Surrogate-model predictions

When the tetragonal NiF2(110)/cubic AlP(110) interface is calculated with ML-predicted r2SCAN+rVV10, the work of separation is 1.2 J/m^2. We ran ML-predicted r2SCAN+rVV10 on Fm-3m Al(110) on Aea2 Si2CN4(100) (remark: this method failed a lab check: work of separation) and found that its work of separation is 1.4 J/m^2. When the A15 Cr3Si(110)/cubic ZrO2(110) interface is calculated with ML-predicted r2SCAN+rVV10 (remark: this method failed a lab check: work of separation), the work of separation is 3.1 J/m^2. We ran ML-predicted r2SCAN+rVV10 on P63/mmc V2AlC(0001) on Fm-3m Cu(100) and found that its work of separation is 4.4 J/m^2. When the cubic CdS(110)/orthorhombic SrN6(011) interface is calculated with ML-predicted r2SCAN+rVV10, the work of separation is 0.5 J/m^2. We ran ML-predicted r2SCAN+rVV10 on C2/m Pt3Si(10-1) on I4/mcm Mo5Si3(110) and found that its work of separation is 4.2 J/m^2. When the hexagonal GaN(0001)B/rhombohedral ScCl3(0001) interface is calculated with ML-predicted r2SCAN+rVV10, the work of separation is 0.3 J/m^2. We ran ML-predicted r2SCAN+rVV10 on I4/mmm MoSi2(001) on P-31m PbSb2O6(11-20) (remark: this method failed a lab check: work of separation) and found that its work of separation is 2.7 J/m^2.